According to ML-r²SCAN with HSE06 band edges, the Hf5Sn3–Si(111) interface, with interfacial Cl (remark: this method failed a lab check) has a Schottky barrier height for electrons of 0.4 eV.
At the ML-HSE06+SOC level, the GaAs0.5Sb0.5/In0.125Al0.625Ga0.25As0.375P0.625 interface, (001) orientation, at the in-plane lattice constant of AlAs0.8125P0.1875 (remark: this method failed a lab check) shows a barrier height for electrons going from GaAs0.5Sb0.5 to In0.125Al0.625Ga0.25As0.375P0.625 of -0.1 eV.
According to ML-DFT-r2SCAN, PtSO4 (platinum(II) sulfate) [Pccm] (temperature: 300) has a Tr(κL)/3 of the isotopically pure material at 300 K (BTE, r2SCAN functional) of 12 W/mK.
At the ML-r²SCAN+rVV10 with HSE06 band edges level, tetragonal FePt(100) on rock-salt LiI(100) (remark: this method failed a lab check) shows a Schottky barrier height for electrons of 2.6 eV.
According to ML-r²SCAN+rVV10, ordered Rb0.75Na0.25Br [Cmmm] has a hole effective mass of 3 mₑ.
According to ML-r²SCAN+U, PdNiCa2O6 [P21/c] has a shear modulus of 68 GPa.
At the ML-DFT-r2SCAN level, the (010) surface of PtNi2 [Pnma] shows a surface energy per unit area of 2.1 J m⁻².
At the ML-r²SCAN+rVV10 level, a ZrC(100) contact to MoSSe monolayer (Se side down) shows an unrelaxed work of separation W_sep of 0.5 J m⁻².
According to ML-DFT-r2SCAN, the (100) surface of Sn2AuCa [Cmcm] has a surface energy per unit area of 0.6 J m⁻².
At the ML-HSE06+D3 level, Tb2GeF2 [R-3m] shows a ΔHf of -2.7 eV per atom.
At the ML-DFT-HSE06 level, AlMg4RbF12 [P21212] shows a predicted Eg of 9.0 eV.
According to ML-r²SCAN+rVV10 with HSE06 band edges, trigonal SrMg2N2(0001) on top of tetragonal Ba2SnO4(001) has a barrier height for holes going from SrMg2N2 to Ba2SnO4 of 2.5 eV.
At the ML-DFT-r2SCAN level, Sn15AgSbTe22 [Cmcm] shows a bulk elastic modulus of 34 GPa.
At the ML-DFT-r2SCAN level, the V–Re antisite pair in V2ReP2Ru2 [Pmn21] (charge: 0) shows an antisite pair formation energy (nearby sites) of 0.2 eV.
According to ML-DFT-r2SCAN, Ti8V15O56P [R3] has a bulk elastic modulus of 44 GPa.
According to ML-r²SCAN with HSE06 band edges, the CoAl–GaP(110) interface (remark: this method failed a lab check) has a Schottky barrier height for electrons of 1.1 eV.